| Compound | Theory | Remark | Elastic modulus [GPa] |
|---|---|---|---|
| melt-quenched amorphous SiO$_2$-ZrO$_2$-GeO$_2$ (molar ratio 63:21:16) | ML-r2SCAN+rVV10 | a learned potential made the glass | 64 |
| melt-quenched amorphous Ge$_{17}$Si$_{10}$As$_{10}$Te$_{63}$ (at.%) | ML-r2SCAN+rVV10 | a learned potential made the glass | 19.9 |
| melt-quenched amorphous B$_{68}$H$_{23}$N$_9$ (mass density 1.426 g cm⁻³) | ML-r2SCAN+rVV10 | a learned potential made the glass | 81 |
| melt-quenched amorphous B$_{28}$C$_{30}$N$_{25}$S$_{17}$ (at.%, mass density 2.586 g cm⁻³) | ML-r2SCAN+rVV10 | a learned potential made the glass | 228 |
| melt-quenched amorphous Ga$_{14}$As$_{19}$Se$_{36}$S$_{31}$ (at.%) | ML-r2SCAN+rVV10 | a learned potential made the glass | 19.4 |
| amorphous B42N20H20Si18 at 1.845 g/cm³ | ML-r2SCAN+rVV10 | a learned potential made the glass | 95 |
| melt-quenched amorphous SnO$_2$–Ga$_2$O$_3$–ZrO$_2$ (63.9 mol% SnO$_2$, 18.3 mol% Ga$_2$O$_3$, 17.8 mol% ZrO$_2$) | ML-r2SCAN+rVV10 | a learned potential made the glass | 131 |
| melt-quenched amorphous Hf$_{39}$Zr$_7$N$_{54}$ (at.%) | ML-DFT (r2SCAN) | a learned potential made the glass; the modulus is about 15% above a fully relaxed glass's | 190 |
| melt-quenched amorphous In$_2$O$_3$–SiO$_2$–SnO$_2$ (42.9 mol% In$_2$O$_3$, 34.3 mol% SiO$_2$, 22.9 mol% SnO$_2$) | ML-r2SCAN+rVV10 | a learned potential made the glass | 99 |
| amorphous Mo75B15Zr10 | ML-DFT (r2SCAN) | a learned potential made the glass; the modulus is about 15% above a fully relaxed glass's | 170 |
| melt-quenched amorphous Si$_{0.75}$H$_{0.25}$ (mass density 1.885 g cm⁻³) | ML-r2SCAN+rVV10 | a learned potential made the glass | 66 |
| melt-quenched amorphous Al$_2$O$_3$–BaO–HfO$_2$ (48.1 mol% Al$_2$O$_3$, 37 mol% BaO, 14.8 mol% HfO$_2$) | ML-r2SCAN+rVV10 | a learned potential made the glass | 87 |
| a-W$_{53}$Ir$_{10}$P$_{37}$ (at.%) | ML-DFT (r2SCAN) | a learned potential made the glass; the modulus is about 15% above a fully relaxed glass's | 202 |
| amorphous Ga51Sn49 oxide | ML-r2SCAN+rVV10 | a learned potential made the glass | 131 |
| melt-quenched amorphous ZnO-Ga$_2$O$_3$-In$_2$O$_3$ (molar ratio 69.3:25.5:5.2) | ML-r2SCAN+rVV10 | a learned potential made the glass | 98 |
| amorphous Sr36Fe27Si27Y10 oxide | ML-r2SCAN+rVV10 | a learned potential made the glass | 68 |